Estimated by a model fitted to DFT

Q: What does surrogate r2SCAN+rVV10 give for orthorhombic Y₃GaO₆ (110) covered by β′-NbRu (110) (remark: this method failed a lab check: work of separation)?
A: The ideal work of separation is 1.85 J/m^2.

Task: estimate the surrogate r2SCAN+rVV10 result for rhombohedral KPrS₂ (0001) covered by bcc Li (110) (remark: this method failed a lab check: work of separation).
Answer: ideal work of separation 0.35 J/m^2

Task: estimate the surrogate r2SCAN+rVV10 result for cubic PbS (111) covered by hexagonal Zr₅Ge₃ (0001) (remark: this method failed a lab check: work of separation).
Answer: ideal work of separation 2.35 J/m^2

Task: estimate the surrogate r2SCAN+rVV10 result for hexagonal TaB₂ (101̄1) covered by α-MoGe₂ (001).
Answer: ideal work of separation 2.66 J/m^2

Q: What does surrogate r2SCAN+rVV10 give for tetragonal Ba₂CaWO₆ (101) covered by α-Ti₃AlC₂ (0001) (remark: this method failed a lab check: work of separation)?
A: The ideal work of separation is 0.77 J/m^2.

Task: estimate the surrogate r2SCAN+rVV10 result for cubic HfO₂ (111) covered by tetragonal Hf₃Te₂ (001) (remark: this method failed a lab check: work of separation).
Answer: ideal work of separation 0.36 J/m^2

Q: What does surrogate r2SCAN+rVV10 give for defect chalcopyrite ZnIn₂Se₄ (100) covered by cubic TaIr₃ (100) (remark: this method failed a lab check: work of separation)?
A: The ideal work of separation is 2.62 J/m^2.

Q: What does surrogate r2SCAN+rVV10 give for orthorhombic Te₂SO₇ (110) covered by cubic FeRh (110) (remark: this method failed a lab check: work of separation)?
A: The ideal work of separation is 1.76 J/m^2.

Q: What does surrogate r2SCAN+rVV10 give for orthorhombic Sc₂S₃ (001) covered by Chevrel-phase Mo₃Te₄ (011̄2) (remark: this method failed a lab check: work of separation)?
A: The ideal work of separation is 0.53 J/m^2.

Q: What does surrogate r2SCAN+rVV10 give for B2 YAg (110) covered by hexagonal SrPd₅ (112̄1)?
A: The ideal work of separation is 3.34 J/m^2.

Q: What does surrogate r2SCAN+rVV10 give for R-3m PdCoO2(01-12) on Pnma Pt2Ge3(100)?
A: The ideal work of separation is 2.11 J/m^2.

Q: What does surrogate r2SCAN+rVV10 give for Fm-3m La(111) on Pnma Sr2Si(010) (remark: this method failed a lab check: work of separation)?
A: The ideal work of separation is 1.39 J/m^2.

Q: What does surrogate r2SCAN+rVV10 give for tetragonal CaMoO₄ (001) covered by cubic SrO (100)?
A: The ideal work of separation is 0.72 J/m^2.

Task: estimate the surrogate r2SCAN+rVV10 result for cubic Rb₂Te (111) covered by orthorhombic BeSiN₂ (010).
Answer: ideal work of separation 0.52 J/m^2

Task: estimate the surrogate r2SCAN+rVV10 result for hexagonal Ti (101̄0) covered by rhombohedral Pd₂₀Te₇ (112̄0).
Answer: ideal work of separation 4.31 J/m^2

Q: What does surrogate r2SCAN+rVV10 give for P63/mmc Sm(0001) on Pm-3m Sr3SnO(100)?
A: The ideal work of separation is 1.51 J/m^2.